These calculated values have been blurred a little, so none is exact

approximate HSE06 gives a single Mg atom replacing Hf immediately neighbouring N at a site normally held by O in polar orthorhombic HfO2 (remark: the host may rearrange around Mg_Hf–N_O(0); Mg_Hf–N_O(-1) has rearranged away from the named sites; the host may rearrange around Mg_Hf–N_O(-1)) a E_C − ε(0/-1) of 3.59 eV.